Surrogate-model predictions (not calculations):

[ML-r2SCAN] NbZn6Cd (P4/mmm), neutral Nb vacancy, Nb-rich: defect formation enthalpy ΔHf = 1.51 eV
[ML-r2SCAN] largely disordered AgCr/a-HfO2 interface, interfacial oxygen 4.5 nm⁻² (remark: a learned potential made the glass; this method failed a lab check): Φm,eff = 4.51 eV
[ML-r2SCAN+rVV10] non-crystalline Ge28Te3Se69 (remark: a learned potential made the glass): E = 13.8 GPa
[ML-RPBE] NbRh5Se (P4/mmm), (102) surface: DFT-RPBE adsorption energy E_ads of H = -0.66 eV
[ML-r2SCAN] B impurity in Mo at T = 450 K: intergranular segregation free energy = -2.97 eV
[ML-HSE06] KPrP4O12(001) (P21), from the bulk band edges (remark: 4f levels left out): E_vac − E_VBM = 9.21 eV
[ML-r2SCAN] BaMgOS (Cmcm), at 300 kelvin: lattice thermal conductivity κ_pure of isotopically pure material = 3.9 W/mK
[ML-r2SCAN and r2SCAN+rVV10] BaMgBiF (P4/nmm): electronic contribution to the dielectric constant = 7.13